Properties predicted by machine learning for real and hypothetical materials.

- monolayer BiOBr on Os(10-10): ML-r2SCAN+rVV10 with HSE06 band edges (remark: this method failed a lab check) electron barrier height -0.4 eV
- Sc2Pt on 6H-SiC(000-1): ML-r2SCAN interfacial energy 1.2 J m⁻²